Task: estimate the ML-r²SCAN result for B4Mn2Mo (Immm, no. 71).
Answer: magnitude of the spin polarisation of the Fermi-level density of states 24.9 %